Estimated by a model fitted to DFT

## Y(0001) on CaZrO3(001) (orthorhombic perovskite type)
estimated r2SCAN+rVV10 results
remark: this method failed a lab check: a work of adhesion's change between two substrates
work of interfacial separation per unit area: 1.79 J/m²

## orthorhombic SrSn(010) on an orthorhombic Nb2C(201) substrate
estimated r2SCAN+rVV10 results
interface separation energy: 1.61 J/m²

## D8m W5Si3(110) on a cubic Rb2PtCl6(110) substrate
estimated r2SCAN+rVV10 results
remark: this method failed a lab check: work of separation
interface separation energy: 1.12 J/m²

## cubic Laves phase NdMg2(111) on a cubic LaSn3(111) substrate
estimated r2SCAN+rVV10 results
interface separation energy: 1.82 J/m²

## TiSi2(010) (Cmcm) on an A15 Cr3Si(100) substrate
estimated r2SCAN+rVV10 results
interface separation energy: 3.91 J/m²

## P-3m1 Ag2F(10-10) on P6/mmm YB2(10-11)
estimated r2SCAN+rVV10 results
interface separation energy: 2.76 J/m²

## D019 Ti3Al(0001) on a body-centered cubic Mo(110) substrate
estimated r2SCAN+rVV10 results
interface separation energy: 5.33 J/m²

## Im-3m W(100) on P42/mnm MnF2(100)
estimated r2SCAN+rVV10 results
remark: this method failed a lab check: work of separation
interface separation energy: 1.92 J/m²

## Cmcm SrSn(111) on I4/mcm Hf2Si(001)
estimated r2SCAN+rVV10 results
interface separation energy: 2.05 J/m²

## trigonal Ag2BaS2(0001) on a tetragonal BaTe2(100) substrate
estimated r2SCAN+rVV10 results
interface separation energy: 0.62 J/m²

## Fm-3m GdSb(100) on Pnma SrRuO3(010)
estimated r2SCAN+rVV10 results
interface separation energy: 3.45 J/m²

## NaCl-type InTe(110) on a cubic NaBr(100) substrate
estimated r2SCAN+rVV10 results
remark: this method failed a lab check: work of separation
interface separation energy: 0.3 J/m²